Properties predicted by machine learning for possibly hypothetical materials (not calculations).

monoclinic CrFeIn2O6 (010) (space group P21/c, No. 14), from the bulk band edges by ML-hybrid DFT (HSE06) → IP 6.78 eV